YNiP is associated with an ML-estimated thermal conductivity of 8.8 W/(m K).
Ge₀.₉₉Mg₂Sn₀.₀₁ [Fm3̄m, #225] is associated with an ML-estimated thermal conductivity of 4.21 W/(m K).